However they are worded, all statements below give machine-learned estimates of the named method's results, not calculations or measurements. Some random noise has been added.

Based on ML-predicted r2SCAN, the interfacial dopant segregation energy for an interstitial Mo atom where ZrGe meets Si(001) (remark: an idealized interface) is estimated at -2.6 eV.
Within the ML-predicted r2SCAN+rVV10 approximation, the relaxed separation energy per unit area for the In(101)/B-ended MgB2(0001) (aluminium diboride structure) interface after the addition of Mg at 9.5 atoms per nm² (remark: this method has passed no lab check, and failed one on pairs that react) takes the value about 1.80 J/m².
Within the ML-predicted r2SCAN approximation, the energy of segregation (dopant at the optimal interface site minus dopant in the semiconductor) for Ga occupying one Ge site at the buried interface of Mo3Si-covered Ge(001) (remark: an idealized interface) takes the value -0.8 eV.
Based on ML-predicted HSE06, the pairwise binding energy for the first-neighbour pair formed by As at a site normally held by S and an extra Cr atom between lattice sites in bulk 2H-MoS2 (remark: all defects neutral) is estimated at about 1.51 eV.
System: the defect in Si made by adding an interstitial Li atom to the dopant-decorated vacancy Be3V; functional: ML-predicted HSE06; interstitial detachment energy (cost of moving the added interstitial far from the cluster, all species neutral): about 1.7 eV.
ML-predicted r2SCAN work of adhesion (energy per area to part the interface into relaxed surfaces, leaving the impurity where the energy is lower) for the interface between Cu(001) and TaN(001) (rock salt structure) containing Cr at a dose of 1.0e15 cm^-2 (remark: not checked against measurements): 3.2 J/m2.
As for the Rh(111)/wurtzite-type ZnO(10-10) stack with N at 3.0 atoms per nm² between the layers (remark: not checked against measurements), the interfacial work of separation (both surfaces relaxed, impurity retained by the one that binds it more strongly) with ML-predicted r2SCAN comes out at 0.99 J/m².
With ML-predicted HSE06, the pair dissociation energy (energy needed to split the neutral pair into isolated neutral defects) for the 1NN complex of the Si-on-O substitution with an interstitial Mo atom in α-Al2O3 is 5.8 eV.
System: a complex of a substitutional Sb atom and one Zr atom in place of a host Ge atom at nearest-neighbour separation in Ge (Fd-3m); functional: ML-predicted HSE06; complex binding energy (sum of the two neutral formation energies minus that of the neutral pair): 1.3 eV.
